Learned estimates of DFT results.

ML-r²SCAN+rVV10 run on Ba2ScSbO6 (space group Fm-3m) finished: estimated band gap = 4.33 eV